Rough figures, taken from calculations and perturbed at random.

Turning to an interfacial Ga_Ge or Ga_Si defect in the Si0.5Ge0.5/Si(111) heterostructure (1.95×10¹⁴ per cm²) (remark: the alloy is an ordered stand-in), the approximate r²SCAN energy with respect to the main interfacial site when replacing Si in the first atomic layer of silicon amounts to 0.15 eV.
Estimated ε(-2/-4) − E_v for a Ge–N defect pair (Ge_Al–N_i) in AlN (remark: the host may rearrange around Ge_Al–N_i(-4); Ge_Al–N_i(-4) may not be converged) (approximate PBE0): about 5.92 eV.
We report the approximate r²SCAN binding energy for (Al_Zr-Si_Hf)⁻³ formed from Al_Zr⁻¹ + Si_Hf⁻² (isolated defects minus complex) for Al on Zr's site next to Si on Hf's site in HfZrO4 (Pc, an ordered alloy) (remark: some electrons of Al_Zr–Si_Hf(-3) may be the host's own; some electrons of Si_Hf(-2) may be the host's own) as about 0.08 eV.
Property: binding energy for (Mg_Si-K_i)⁺¹ formed from Mg_Si⁰ + K_i⁺¹ (isolated defects minus complex); system: a Mg–K defect pair (Mg_Si–K_i) in quartz (SiO2) (P3_221, #154) (remark: the host may rearrange around Mg_Si–K_i(+1); Mg_Si–K_i(+1) may not be converged; the host may rearrange around Mg_Si(0)); approximate r²SCAN value: about 1.83 eV.
Going by approximate r2SCAN+rVV10 with HSE06 band edges, the Schottky barrier height for holes for I-42d CdSnAs2(110) covered by P4/nmm ZrSiSe(001) (remark: this method failed a lab check: a barrier's change between two metals on one substrate) should be about 0.21 eV.
Within approximate r2SCAN+rVV10 with HSE06 band edges, the barrier height for electrons going from Mo0.5W0.5Te2 to In2Se3-tet for the In2Se3-tet/Mo0.5W0.5Te2 vdW heterojunction comes to about -0.4 eV.
Density functional theory with approximate HSE puts the binding energy for (Zn_Ga-Zn_Ga)⁻¹ formed from Zn_Ga⁻¹ + Zn_Ga⁻¹ + h⁺ (isolated defects minus complex) for a Zn–Zn defect pair (ZnGa–ZnGa) in GaP at about 0.35 eV.
The entry for Ge hopping between interstitial positions in ZnGaInO4 (P2/m, #10, ordered crystalline, 4+ charge state) (remark: In r2SCAN a form with the displaced host atom further from the guest, or the host further rearranged, lies up to 0.9 eV below the lowest compact form) records the approximate r²SCAN upper-bound migration energy E_m parallel to the (0 0 1) plane as about 2.3 eV.
What does approximate r²SCAN give for the per-defect segregation energy of a Σ3(111) twin boundary in Ir with C occupying interstitial position 1? about -0.21 eV.
We consider S on N's site next to Si on Al's site in wurtzite AlN (P63mc), for which the approximate HSE binding energy for (S_N-Si_Al)⁺¹ formed from S_N⁰ + Si_Al⁺¹ (isolated defects minus complex) is 0.6 eV.
The 3D migration barrier that approximate r²SCAN assigns to Ga-vacancy-assisted migration of Ga-site Zn in GaAs (4- charge state) (remark: The guest and the vacancy have formal charges of one sign, so they may repel, and be kept together only by the definition) is about 1.7 eV.
The Schottky barrier height for holes obtained with approximate r2SCAN with HSE06 band edges for YRh on ZnO(0001) (remark: this method failed its lab check) is about 3.42 eV.
For a S–Ti defect pair (SO–TiHf) in m-HfO2, the binding energy for neutral defects (isolated defects minus complex) expected from approximate HSE is 1.07 eV.
Q: What is the approximate PBE0 ε(-1/-3) − E_v for a Si–W defect pair (SiHf–WHf) in ZrHfO4 (Pc, #7, an ordered alloy) (remark: some electrons of Si_Hf–W_Hf(-3) may be the host's own)? A: 5.19 eV.
The approximate r²SCAN number for the vacancy formation energy of Ag-vacancy-assisted migration of Ag-site Mg in Ag is about 1.03 eV.
